Machine-learning estimates, not calculations

Formula & Space group & System & Method & Result \\
\hline
monoclinic HfO2 & P21/c & As on Hf's site next to C on Hf's site & ML-estimated hybrid DFT (HSE06) & binding energy (positive if they attract) (As_Hf(+1) + C_Hf(0) → As_Hf–C_Hf(+1)) 1.01 eV \\
alpha-alumina & R3̄c, no. 167 & Al-site Si paired with a Be interstitial defect & ML-predicted hybrid DFT (HSE06) & binding energy (positive if they attract) (Si_Al(-3) + Be_i(0) → Si_Al–Be_i(-3)) 2.13 eV \\
monoclinic gallium oxide & - & Ga-site Cd paired with a vacant Ga site & ML-hybrid DFT (HSE06) & binding energy (positive if they attract) (Fermi level at mid-gap) -0.29 eV \\
carbon & Fd3̄m, no. 227 & substitutional Sb impurity paired with a substitutional Si impurity & ML-hybrid DFT (HSE06) & binding energy (positive if they attract) (between neutral defects) -2.56 eV \\
4H-silicon carbide & - & Si-site Be paired with a N interstitial defect & estimated hybrid DFT (HSE06) & binding energy (positive if they attract) (between neutral defects) 3.46 eV \\
α-quartz SiO2 & P3221 & B on Si's site next to Sc on Si's site & ML-estimated hybrid DFT (HSE06) & binding energy (positive if they attract) (B_Si(0) + Sc_Si(+1) → B_Si–Sc_Si(+1)) 1.56 eV \\
IGZO & P2/m, no. 10 & Zn-site Y paired with Zn on the Ga site, ordered mixed crystal & ML-estimated hybrid DFT (HSE06) & binding energy (positive if they attract) (Y_Zn(+1) + Zn_Ga(-1) → Y_Zn–Zn_Ga(0)) 0.44 eV \\
w-aluminum nitride & - & Al-site Li paired with Al-site Nb & ML-predicted hybrid DFT (HSE06) & binding energy (positive if they attract) (Fermi level at mid-gap) 2.39 eV \\
2H-MoS2 & P63/mmc & Ca on Mo's site next to interstitial O & ML-estimated hybrid DFT (HSE06) & binding energy (positive if they attract) (Ca_Mo(0) + O_i(0) → Ca_Mo–O_i(0)) 0.83 eV \\
c-boron nitride & - & B-site Be paired with B-site Ca & ML-estimated hybrid DFT (HSE06) & binding energy (positive if they attract) (Be_B(-1) + Ca_B(0) → Be_B–Ca_B(-1)) 0.34 eV \\
bixbyite yttrium oxide & - & Y-site Si paired with a C interstitial defect & ML-estimated hybrid DFT (HSE06) & binding energy (positive if they attract) (Si_Y(+1) + C_i(+4) → Si_Y–C_i(+5)) 0.82 eV \\
alpha-quartz germanium dioxide & P3₁21, no. 152 & Ge-site Ti paired with a Cr interstitial defect & estimated hybrid DFT (HSE06) & binding energy (positive if they attract) (Fermi level at mid-gap) 0.3 eV \\
antiferrodistortive strontium titanate & - & Ti-site Ga paired with Ti-site P & surrogate hybrid DFT (HSE06) & binding energy (positive if they attract) (Fermi level at mid-gap) 0.09 eV \\
hafnon (hafnium silicate) & - & Hf-site Mg paired with O-site N & surrogate hybrid DFT (HSE06) & binding energy (positive if they attract) (between neutral defects) 2.98 eV \\
diamond cubic silicon & Fd3̄m, no. 227 & substitutional Ag impurity paired with a Li interstitial defect & estimated hybrid DFT (HSE06) & binding energy (positive if they attract) (Ag_Si(-1) + Li_i(+1) → Ag_Si–Li_i(0)) 0.85 eV \\
wurtzite beryllium oxide & P6₃mc, no. 186 & Be-site B paired with O-site Ga & ML-estimated hybrid DFT (HSE06) & binding energy (positive if they attract) (B_Be(+1) + Ga_O(-2) → B_Be–Ga_O(-1)) 3.68 eV \\
cubic gallium antimonide & - & Sb-site As paired with Ga-site Ge & estimated hybrid DFT (HSE06) & binding energy (positive if they attract) (As_Sb(0) + Ge_Ga(+1) + 2 e⁻ → As_Sb–Ge_Ga(-1)) -0.04 eV \\
zinc-blende GaAs & F-43m & Ba on Ga's site next to Mg on Ga's site & surrogate hybrid DFT (HSE06) & binding energy (positive if they attract) (Ba_Ga(-1) + Mg_Ga(-1) → Ba_Ga–Mg_Ga(-2)) -0.19 eV \\
c-indium oxide & - & vacant O site paired with a F interstitial defect & estimated hybrid DFT (HSE06) & binding energy (positive if they attract) (v_O(+2) + F_i(-1) → v_O–F_i(+1)) 1.51 eV \\
zinc-blende cadmium telluride & F4̄3m, no. 216 & Cd-site Ca paired with Cd-site W & ML-hybrid DFT (HSE06) & binding energy (positive if they attract) (Ca_Cd(0) + W_Cd(0) → Ca_Cd–W_Cd(0)) 0.09 eV \\
Cu2O & Pn-3m & S on O's site next to Si on Cu's site & estimated hybrid DFT (HSE06) & binding energy (positive if they attract) (Fermi level at the conduction band's bottom) 0.02 eV \\
cubic BAs & F-43m & F on As's site next to Fe on B's site & ML-estimated hybrid DFT (HSE06) & binding energy (positive if they attract) (Fermi level at mid-gap) 2.02 eV \\
zinc-blende gallium phosphide & F4̄3m, no. 216 & Ga-site K paired with Ga-site Zr & ML-estimated hybrid DFT (HSE06) & binding energy (positive if they attract) (K_Ga(-1) + Zr_Ga(+1) → K_Ga–Zr_Ga(0)) 0.58 eV \\
anatase TiO2 & I41/amd & Ta on Ti's site next to interstitial H & estimated hybrid DFT (HSE06) & binding energy (positive if they attract) (Fermi level at mid-gap) -0.15 eV \\
wurtzite gallium nitride & P6₃mc, no. 186 & Ga-site C paired with Ga-site P & ML-hybrid DFT (HSE06) & binding energy (positive if they attract) (between neutral defects) 1.58 eV \\
A-type lanthanum oxide & - & O-site N paired with O-site Si & ML-predicted hybrid DFT (HSE06) & binding energy (positive if they attract) (between neutral defects) 1.96 eV \\
rutile SnO2 & P42/mnm & B on Sn's site next to interstitial N & ML-predicted hybrid DFT (HSE06) & binding energy (positive if they attract) (Fermi level at the valence band's top) 2 eV \\
2H-tungsten diselenide & - & Se-site Cl paired with W-site Zn & ML-estimated hybrid DFT (HSE06) & binding energy (positive if they attract) (Cl_Se(+1) + Zn_W(-3) → Cl_Se–Zn_W(-2)) 1.97 eV \\
CuAu-I ordered InGaAs2 & P-4m2 & Li on Ga's site next to interstitial C, an ordered alloy & surrogate hybrid DFT (HSE06) & binding energy (positive if they attract) (between neutral defects) 2.3 eV \\
β-silicon nitride & P6₃/m, no. 176 & nitrogen divacancy & estimated hybrid DFT (HSE06) & binding energy (positive if they attract) (between neutral defects) 1.67 eV \\